Si0.09As0.35Te0.43Se0.13 glass | an ML model of a learned potential | density 4.79 g/cm^3